Predictions of a model fitted to DFT:

Ba3Ta4Ag3 (No. 12) by ML-DFT (r2SCAN) → formation energy from the elements 0.12 eV per atom
Zn0.9375Mg0.0625S0.6875Te0.3125/GaAs0.6875P0.3125 on GaP(001) by ML-HSE06+SOC (remark: this method failed a lab check) → barrier height for electrons going from Zn0.9375Mg0.0625S0.6875Te0.3125 to GaAs0.6875P0.3125 0.10 eV
LaScF6 (No. 225), vanadium dopant on a Sc site by ML-hybrid DFT (HSE06) (remark: further charges may be stable) → E(+/0) - E_VBM 3.74 eV
Sc7O6N3 (No. 162), (0001) slab, from the bulk band edges by ML-DFT (r2SCAN) → ionization potential (IP) 6.01 eV
Al, dilute Ga dopant by ML-DFT (r2SCAN) → impurity solution energy relative to its pure element 0.30 eV
Al6Ge5 (No. 167), As_Ge by ML-r2SCAN with HSE06 band edges (remark: further charges may be stable) → E(+/0) - E_VBM 0.82 eV
CuPd(110) on BaWO4(101) (scheelite structure) by ML-r2SCAN+rVV10 with HSE06 band edges → electron barrier height 2.89 eV
C (No. 194), dilute Ag dopant by ML-r2SCAN+rVV10 → impurity solution energy relative to its pure element 7.61 eV
SiCO4 (No. 14) by ML-DFT (r2SCAN) → average lattice thermal conductivity κL at room temperature without isotope scattering (Boltzmann transport equation, r2SCAN) 3.5 W/(m K)
La3S4–3C-SiC(001) interface by ML-r2SCAN with HSE06 band edges (remark: this method failed a lab check) → electron barrier height 0.21 eV
Li4I3Br (Pmn21) by ML-r2SCAN+rVV10 → hole eff. mass 2.14 m_e
LaWO4Cl (No. 14) by ML-DFT (r2SCAN) → hole eff. mass 1.97 m_e